Machine-learning estimates for materials that may not exist (not first-principles results):

ML-r²SCAN+rVV10 run on a-Si0.36P0.35Nb0.29O2.32 (remark: a learned potential made the glass) finished: modulus of elasticity in tension = 58 GPa
ML-r2SCAN run on Hf2Sc9CuPt3S4 (Cmcm) finished: ħω_p = 2.44 eV
ML-r2SCAN run on a-SiO2/a-HfO2 interface with La–Pm oxide interlayer (cation ratio 75:25) (remark: a learned potential made the glass; this method failed a lab check; the HfO2 is largely crystalline) finished: Vt shift = -0.626 V
ML-r²SCAN+rVV10 run on CuAu(101) on PdSi(011) (MnP structure) (remark: this method failed a lab check) finished: work of separation (WoS) = 2.48 J/m^2
ML-r2SCAN run on Cu3P (Pm-3m) finished: ΔHf = 0.04 eV per atom
ML-HSE06 + SOC run on junction between GaN and In0.0625Al0.6875Ga0.25N, (10−10) orientation, at the in-plane lattice constant of Al0.1875Ga0.8125N (remark: this method failed a lab check) finished: Ev(GaN) - Ev(In0.0625Al0.6875Ga0.25N) = 0.42 eV
ML-r2SCAN run on HfH2 (I4/mmm), (112) surface finished: work function φ = 3.25 eV
ML-HSE06 + SOC run on junction between Zn0.5625Cd0.4375S0.4375Se0.5625 and ZnSe, (001) orientation, at the in-plane lattice constant of GaAs (remark: this method failed a lab check) finished: Ec(ZnSe) - Ec(Zn0.5625Cd0.4375S0.4375Se0.5625) = 0.42 eV